Learned estimates of DFT results for real and hypothetical materials (not calculations).

| crystal | symmetry | system | functional | result |
|---|---|---|---|---|
| Re (0001) on HfO₂ (210) (polar orthorhombic hafnia type) | - | - | ML-r2SCAN+rVV10 with HSE06 band edges | n-type barrier height 2.53 eV |
| C | P6₃/mmc | dilute limit of As doping | ML-r2SCAN+rVV10 | dissolution energy from the elemental solute 6.08 eV |